| formula | symmetry | case | method | remark | result |
|---|---|---|---|---|---|
| HgSe | F-43m | Hg–Se exchange defect, charge: 0 | ML-r2SCAN+rVV10 | - | energy to exchange two nearby atoms 2.61 eV |
| Na3Ni2OsO6 | C2/m | - | ML-r2SCAN+U | - | mean electron mass 4.4 electron masses |
| Bi2Pt2O7 pyrochlore(110) surface | - | - | ML-DFT (r2SCAN) | - | surface energy 1.10 J/m² |
| Ta4Ag24Ge3As8(101) surface | P-42m | - | ML-DFT (r2SCAN) | - | work function 4.47 eV |
| MgLaAgSe2S | Cmcm | Ag vacancy | ML-r2SCAN+rVV10 with HSE06 band edges | further charges may be stable | transition level above valence band (0/-1) 0.16 eV |
| interface of CaGe0.5Ti0.5O3 with PbTiO3, coherently strained to (001)-oriented BiAl0.75Sc0.25O3 | - | - | an ML model of a dielectric-dependent hybrid + spin-orbit coupling | this method failed a lab check | electron barrier from the first layer into the second -1.14 eV |
| Y2Mg3Al2 | Cmmm | - | ML-DFT (r2SCAN) | without LO-TO splitting | top optical phonon 333 cm⁻¹ |
| MnGd2CuS4 | Cmcm | temperature: 300 K | ML-DFT (r2SCAN) | - | isotopically pure lattice thermal conductivity 3.21 W/(m K) |
| glassy B–Sc–O–N (29.4 at.% B, 13.2 at.% Sc, 44.2 at.% O and 13.2 at.% N) | - | - | ML-r2SCAN+rVV10 | a learned potential made the glass | Young's modulus 87 GPa |
| V2O5(001) (P21/m)/Ag2SO4(111) (Fddd) heterointerface | - | - | ML-r2SCAN+rVV10 with HSE06 band edges | - | valence offset (film less substrate) -1.87 eV |
| YSb(100) (Fm-3m) contact on RuGe(100) (P213) | - | - | ML-r2SCAN+rVV10 with HSE06 band edges | this method failed a lab check | electron barrier 0.35 eV |
| amorphous Sn0.9Hf0.1O1.22N0.52 on a 4H-SiC substrate | - | - | ML-r2SCAN with hybrid band edges | a learned potential made the glass; this method failed a lab check | electron barrier -1.44 eV |
| 1L-Bi2Se3 on a Mo(100) electrode | - | - | ML-r2SCAN+rVV10 | - | unrelaxed work of separation 5.15 J/m² |
| IrO2(110) (P42/mnm) contact on BeO(11-20) (P63mc) | - | - | ML-r2SCAN+rVV10 with HSE06 band edges | this method failed a lab check | electron barrier 5.58 eV |
| GaAs0.125P0.875/ZnSe0.75Te0.25 on AlP0.875Sb0.125(110) | - | - | ML-HSE06 + spin-orbit coupling | this method failed a lab check | electron barrier from the first layer into the second -0.06 eV |
| amorphous Al69Sb10Te10Se11 | - | - | ML-r2SCAN with HSE06's shift | a learned potential made the glass; this method failed a lab check | predicted Tauc gap 1.51 eV |
| RuO2(110) (P42/mnm) contact on Si3N4(10-10) (P63/m) | - | - | ML-r2SCAN+rVV10 with HSE06 band edges | this method failed a lab check | electron barrier 4.60 eV |
| glassy La–Al–O–N (36.9 at.% La, 9.8 at.% Al, 19.7 at.% O and 33.6 at.% N) | - | - | ML-DFT (r2SCAN) | a learned potential made the glass | static dielectric constant 27.6 |
| AlAsO4 | P2/c | - | ML-hybrid DFT (HSE06) | - | electronic permittivity 3.49 |
| AuGa3O6(100) surface | P2/m | - | ML-r2SCAN+rVV10 | - | ionization potential 7.17 eV |
| ThSn2O6 | C2/m | interstitial O | ML-r2SCAN with HSE06 band edges | further charges may be stable | transition level above valence band (+1/0) 1.26 eV |
| K2TlAl3F12 | Imma | - | ML-DFT (r2SCAN) | - | energy of formation -3.53 eV per atom |
| Cmcm BaPd(010) on Fm-3m KH(110) | - | - | ML-r2SCAN+rVV10 | this method failed a lab check | work of separation 0.32 J/m² |
| glassy Al–Si–O–N (31.1 at.% Al, 14.6 at.% Si, 10.8 at.% O and 43.4 at.% N) | - | - | ML-r2SCAN+rVV10 | a learned potential made the glass | density 3.11 g/cm³ |
| CaY2S4 | P2/m | - | ML-r2SCAN+rVV10 | without LO-TO splitting | top optical phonon 319 cm⁻¹ |
| Ag(001)/Ta2C(01−12) (anti-CdI2 structure) interface | - | - | ML-r2SCAN+rVV10 | this method failed a lab check | work of separation 2.69 J/m² |
| 1L-SnS on a Sb(0001) electrode | - | - | ML-r2SCAN+rVV10 with HSE06 band edges | this method failed a lab check | electron barrier 1.09 eV |
| SbOCl | Pmmn | - | ML-r2SCAN+U+rVV10 and HSE06 | - | static permittivity 37.1 |
| CaMn4O6 | P21 | - | ML-r2SCAN+U | - | mean electron mass 2.64 electron masses |
| Tm2GeTe4 | Pc | - | ML-r2SCAN+rVV10 | - | mean electron mass 0.43 electron masses |
| tetragonal CsAgCl2 | - | - | ML-hybrid DFT (HSE06) | - | predicted band gap 3.71 eV |
| Cu2MnGeS4 | I-42m | - | ML-DFT (r2SCAN) | - | hole mass 1.35 m_e |